Learned estimates of DFT results for possibly hypothetical materials (not simulated directly):

ML-r2SCAN run on NbPtGe (#189) finished: inverse volume compressibility = 207 GPa
ML-r2SCAN+rVV10 run on tetragonal Zr₃Ge(100)/orthorhombic CsS(011) interface finished: shortest interfacial contact distance = 2.5 Å
ML-r2SCAN run on K₂ZnGeO₄ (#7) finished: specific heat capacity at constant volume cV (T = 298 K) = 0.58 J/(g K)
ML-r2SCAN, of the electrons alone, at long wavelengths run on Cs₃MoReO₈ (#160) finished: optical index n = 1.66